Estimates for ideal, clean interfaces

{"compound": "Ccce AuSn4(001) on Pmmn Cu3Al(100)", "method": "ML-r²SCAN+rVV10", "ideal work of separation [J m-2]": 1.7}
{"compound": "film of tetragonal Pt₃Ge(101) on tetragonal FeNi(101)", "method": "ML-r²SCAN+rVV10", "ideal work of separation [J m-2]": 3.8}
{"compound": "Pm-3m MgPd(110) on P4/mmm MnIr(112)", "method": "ML-r²SCAN+rVV10", "ideal work of separation [J m-2]": 3.2}
{"compound": "film of tetragonal Cr₅B₃(112) on rhombohedral RbLaO₂(0001)", "method": "ML-r²SCAN+rVV10", "remark": "this method failed a lab check: work of separation", "ideal work of separation [J m-2]": 0.8}
{"compound": "film of L12 VIr₃(110) on tetragonal CuInS₂(110)", "method": "ML-r²SCAN+rVV10", "remark": "this method failed a lab check: work of separation", "ideal work of separation [J m-2]": 2.9}
{"compound": "Pm-3m NdZn(110) on R-3m RbHoSe2(10-14)", "method": "ML-r²SCAN+rVV10", "remark": "this method failed a lab check: work of separation", "ideal work of separation [J m-2]": 1.1}
{"compound": "film of tetragonal LuPO₄(110) on monoclinic TiS₃(001)", "method": "ML-r²SCAN+rVV10", "ideal work of separation [J m-2]": 0.2}
{"compound": "film of hexagonal Zr(0001) on tetragonal AcOBr(001)", "method": "ML-r²SCAN+rVV10", "remark": "this method failed a lab check: work of separation", "ideal work of separation [J m-2]": 0.6}
{"compound": "Ce(111) on TiO2(101) (rutile structure)", "method": "ML-r²SCAN+rVV10", "remark": "this method failed a lab check: a work of adhesion's change between two substrates", "ideal work of separation [J m-2]": 2.8}
{"compound": "R3m NiS(11-20) on P-421c Pd4S(100)", "method": "ML-r²SCAN+rVV10", "ideal work of separation [J m-2]": 2.2}
{"compound": "interface between Pt(111) and Al-terminated Ti₂AlC(0001) (211 MAX structure)", "method": "ML-r²SCAN+rVV10", "remark": "this method has passed no lab check, and failed one on pairs that react", "ideal work of separation [J m-2]": 4.9}
{"compound": "film of cubic Fe(110) on orthorhombic KO(110)", "method": "ML-r²SCAN+rVV10", "remark": "this method failed a lab check: work of separation", "ideal work of separation [J m-2]": 1.4}
{"compound": "Fm-3m HoTe(100) on Pbcn V2C(110)", "method": "ML-r²SCAN+rVV10", "ideal work of separation [J m-2]": 2.5}
{"compound": "Pm-3m SmRh(111) on R-3m RbTbSe2(0001)", "method": "ML-r²SCAN+rVV10", "remark": "this method failed a lab check: work of separation", "ideal work of separation [J m-2]": 0.6}
{"compound": "interface between Ba(110) and BeAl₂O₄(100) (olivine structure)", "method": "ML-r²SCAN+rVV10", "remark": "this method failed a lab check: a work of adhesion's change between two substrates", "ideal work of separation [J m-2]": 2}
{"compound": "film of orthorhombic SrNbO₃(010) on monoclinic HfTe₃(001)", "method": "ML-r²SCAN+rVV10", "ideal work of separation [J m-2]": 1.5}
{"compound": "Fd-3m ZrMo2(111) on Pm-3m PbTiO3(100)", "method": "ML-r²SCAN+rVV10", "remark": "this method failed a lab check: work of separation", "ideal work of separation [J m-2]": 2.9}
{"compound": "film of cubic Pd₁₆S₇(110) on hexagonal CrSi₂(101̄0)", "method": "ML-r²SCAN+rVV10", "remark": "this method failed a lab check: work of separation", "ideal work of separation [J m-2]": 3.8}
{"compound": "Pm-3m NdCd(110) on Fm-3m ZrN(100)", "method": "ML-r²SCAN+rVV10", "ideal work of separation [J m-2]": 1.8}
{"compound": "film of cubic Mo₃Si(111) on hexagonal Sc₂O₂S(0001)", "method": "ML-r²SCAN+rVV10", "remark": "this method failed a lab check: work of separation", "ideal work of separation [J m-2]": 1.9}
{"compound": "interface between Ca(111) and NiGe(111) (MnP structure)", "method": "ML-r²SCAN+rVV10", "remark": "this method has passed no lab check, and failed one on pairs that react", "ideal work of separation [J m-2]": 2.3}
{"compound": "Fm-3m Pt(100) on P63/mmc RhTe(10-11)", "method": "ML-r²SCAN+rVV10", "ideal work of separation [J m-2]": 2.8}
{"compound": "interface between CoAl(110) and O-terminated PtCoO₂(0001) (delafossite structure)", "method": "ML-r²SCAN+rVV10", "remark": "this method has passed no lab check, and failed one on pairs that react", "ideal work of separation [J m-2]": 3.7}
{"compound": "film of cubic Sc₄C₃(110) on monoclinic ZrS₃(001)", "method": "ML-r²SCAN+rVV10", "ideal work of separation [J m-2]": 2.3}
{"compound": "P-3m1 Pr2O2S(0001) on Fd-3m Si(110)", "method": "ML-r²SCAN+rVV10", "ideal work of separation [J m-2]": 1.2}
{"compound": "film of orthorhombic HfSi₂(021) on bcc V(100)", "method": "ML-r²SCAN+rVV10", "ideal work of separation [J m-2]": 4.2}
{"compound": "film of cubic RhSi(100) on β-WP₂(010)", "method": "ML-r²SCAN+rVV10", "ideal work of separation [J m-2]": 1.8}
{"compound": "film of cubic CoSi₂(111) on hexagonal V₂AlC(0001)", "method": "ML-r²SCAN+rVV10", "ideal work of separation [J m-2]": 4.5}
{"compound": "film of rhombohedral Fe₂O₃(101̄1) on cubic BaTe(100)", "method": "ML-r²SCAN+rVV10", "ideal work of separation [J m-2]": 1}
{"compound": "film of TaN(112̄0) (P6̄2m) on chalcopyrite-type CuPN₂(101)", "method": "ML-r²SCAN+rVV10", "remark": "this method failed a lab check: work of separation", "ideal work of separation [J m-2]": 1.4}
{"compound": "film of Pu2C3-type Y₂C₃(100) on D03 Fe₃Al(100)", "method": "ML-r²SCAN+rVV10", "ideal work of separation [J m-2]": 3.2}
{"compound": "film of orthorhombic Nb₂B₃(010) on tetragonal BaS₃(001)", "method": "ML-r²SCAN+rVV10", "remark": "this method failed a lab check: work of separation", "ideal work of separation [J m-2]": 2.9}